Estimates for ideal, clean interfaces

When P6422 TaSi2(0001) on P6/mmm YSi2(11-20) is calculated with ML-r2SCAN+rVV10, the interface separation energy is 2.68 J/m2.
We ran ML-r2SCAN+rVV10 on P-6m2 TaN(10-11) on P6/mmm TaB2(0001) and found that its interface separation energy is 4.92 J/m2.
We ran ML-r2SCAN+rVV10 on fcc Pt (100) deposited on rhombohedral NaRhO2 (10-14) (remark: this method failed a lab check: work of separation) and found that its interface separation energy is 2.13 J/m2.
When orthorhombic NiSi (111) deposited on hexagonal Co (0001) is calculated with ML-r2SCAN+rVV10, the interface separation energy is 4.28 J/m2.
When hexagonal Hf (10-10) deposited on α-CdP2 (110) is calculated with ML-r2SCAN+rVV10 (remark: this method failed a lab check: work of separation), the interface separation energy is 2.46 J/m2.
We ran ML-r2SCAN+rVV10 on tetragonal TaP (103) deposited on orthorhombic Pd3B (001) and found that its interface separation energy is 2.56 J/m2.
When α-V3S (101) deposited on cubic LaB6 (111) is calculated with ML-r2SCAN+rVV10, the interface separation energy is 2.55 J/m2.
When Pm-3m UO3(110) on P63/mmc SrIn2P2(10-10) is calculated with ML-r2SCAN+rVV10, the interface separation energy is 0.92 J/m2.